KCrF4 (potassium chromium fluoride) (C2/c); ML-r2SCAN+U; stiffness coefficient c12: 22 GPa
Sr2CuPtN2 (strontium copper platinum nitride) (Pmmm); ML-r2SCAN; stiffness coefficient c12: 57 GPa
Mg7Co5O12 (magnesium cobalt oxide) (P3m1); ML-r2SCAN+U; stiffness coefficient c12: 107 GPa
Hf3ScCdNi2N2 (P4/mmm); ML-r2SCAN; stiffness coefficient c12: 111 GPa